Estimates for ideal, clean interfaces

Calculations on I4/mcm Pt3Ge(101) on Pm-3m SrTl(110) with ML-predicted r²SCAN+rVV10 yield a work of separation W_sep of 2.5 J m-2.
Calculations on an orthorhombic Ba₂In₂O₅(100)/tetragonal Ca₄As₂O(101) stack with ML-predicted r²SCAN+rVV10 yield a work of separation W_sep of 2 J m-2.